Predictions of a model fitted to DFT

Within ML-r2SCAN+rVV10 with HSE06 band edges, the W(110)–ZrSe2 monolayer interface (remark: this method failed a lab check) is found to have an electron barrier height of 0.37 eV.

the Mo(110)–WSe2 monolayer interface was studied in ML-r2SCAN+rVV10 with HSE06 band edges (remark: this method failed a lab check), where its electron barrier height equals 0.74 eV.

Within ML-r2SCAN+rVV10 with HSE06 band edges, the Hf(10-10)–SnSe2 monolayer interface (remark: this method failed a lab check) is found to have an electron barrier height of 0.34 eV.

Within ML-r2SCAN+rVV10 with HSE06 band edges, the Os(0001)–α-In2Se3 monolayer (tetrahedral In down) interface (remark: this method failed a lab check) is found to have an electron barrier height of 0.13 eV.

the VS2–WS2 monolayer interface was studied in ML-r2SCAN+rVV10 with HSE06 band edges (remark: this method failed a lab check), where its electron barrier height equals 1.66 eV.

Within ML-r2SCAN+rVV10 with HSE06 band edges, the Co(10-10)–GaTe monolayer interface (remark: this method failed a lab check) is found to have an electron barrier height of 0.61 eV.

Within ML-r2SCAN+rVV10 with HSE06 band edges, the Ta2Se–GaSe monolayer interface (remark: this method failed a lab check) is found to have an electron barrier height of 0.50 eV.

monolayer WSe2 on RuO2(110) was studied in ML-r2SCAN+rVV10 with HSE06 band edges (remark: this method failed a lab check), where its electron barrier height equals 1.63 eV.